CuZnO(AsO₄) in Pnnm was studied in ML-HSE, where its predicted band gap equals 2.17 eV.